Surrogate-model predictions

I4/mcm Ta2Ni(110) on P63/mmc Na3As(10-10); ML-estimated r²SCAN+rVV10 (remark: this method failed a lab check: work of separation); W_sep: 1.8 J/m^2
orthorhombic W2C (010) on hexagonal WB2 (0001); ML-estimated r²SCAN+rVV10; W_sep: 5.9 J/m^2
Sb(0001) on Co-ended CoSi(111) (FeSi structure); ML-estimated r²SCAN+rVV10 (remark: this method has passed no lab check, and failed one on pairs that react); W_sep: 1 J/m^2
cubic FeNi3 (110) on tetragonal MnPt (110); ML-estimated r²SCAN+rVV10; W_sep: 3.9 J/m^2